Estimates, from a fitted model

Columns: ML-estimated direct bandgap [eV]; ML-estimated thermal conductivity λ [W/(m K)]; ML-estimated coefficient of linear thermal expansion [10⁻⁶/K]; ML-estimated Debye temperature [K]; ML-estimated volume per atom [Å³]
chlorine(V) fluoride 5.59 1.1 44.0 184 14.99
InBrCl6 3.24 0.8 33.6 140 29.8
Zn4SO3 2.96 11 6.0 389 13.78
CoBr3 1.78 1.3 27.8 147 26.4
ZnTmCuSe3 2.03 1.3 12.2 227 22.1
SbTeN 1.06 3.5 14.5 202 23.2
Fe3Li2Sn2Se8 1.14 1.9 12.9 211 24.0
CsGdP2Se6 2.50 0.74 19.1 151 29.3
CoCa2MnO4 2.76 3.5 12.4 449 12.51
Pnma ClSTb 3.67 1.6 14.6 256 23.8
Si0.084Ge0.891Al0.0175Sn0.0075 0.89 8 6.6 356 22.6
Ti1.007S1.9Se0.1 0.76 3.8 17.3 327 19.33
Pnma EuTbLiS3 1.74 1.7 14.3 290 22.2
ditin trioxide 2.96 6.1 13.7 286 15.85
PbSbO3 3.04 2.3 11.5 278 15.29